Neural-network predictions for known or invented materials

formula & symmetry & method & predicted band gap E$_g$ [eV] \\
\hline
TiSn2 & P6222 & ML-HSE & 0.00 \\
SrYAgTe$_3$ & Pnma & ML-G0W0 with spin-orbit coupling & 1.70 \\
Ga2GeO4 & Ama2 & ML-HSE & 4.66 \\
CdGaBO$_4$ & I$\bar{4}$ & ML-HSE & 4.27 \\
KNa2Al3C6N12 & Cmm2 & ML-GW (G₀W₀@r2SCAN) & 6.38 \\
C7H7CoNO6 & C2/c & ML-HSE & 3.59 \\
Y$_{11}$FeF$_{36}$ & P1 & ML-HSE & 5.19 \\
C24H24BN & I-42m & ML-HSE & 4.53 \\
Sr3Sb2MoO11 & R-3 & ML-DD-r2SCANH with spin-orbit coupling & 4.76 \\
Ba$_3$MnTc$_2$O$_9$ & P$\bar{3}$m1 & ML-HSE & 1.23 \\
CaAlF$_5$ (calcium pentafluoroaluminate) & Immm & ML-HSE & 9.48 \\
Zn2Y3SbS8 & R-3m & ML-HSE & 1.39 \\
Cs$_2$Li$_2$PaTe$_4$ & C2/m & ML-HSE & 2.13 \\
La2YScSe6 & P21/c & ML-HSE & 2.38 \\
V2Si3O12 & Pbcn & ML-HSE & 3.28 \\
CsMg$_6$GaO$_8$ & Fm$\bar{3}$m & ML-HSE & 5.27 \\
CaF$_3$ & P2/c & ML-HSE06+D3 & 4.10 \\
KLaCu$_3$ & I$\bar{4}$2d & ML-HSE & 0.00 \\
Sr8RhCu2 & C2/m & ML-HSE & 0.00 \\
Fe$_3$YO$_6$ & R$\bar{3}$ & ML-HSE & 3.38 \\
CuSnIrS$_4$ & Imma & ML-HSE & 1.56 \\
LiAg$_2$P$_3$S$_9$ & C2/m & ML-HSE & 2.75 \\
Na$_3$Ce$_3$CrO$_8$ & Cmcm & ML-HSE & 0.78 \\
BiAlSe$_3$ & R3m & ML-HSE & 1.49 \\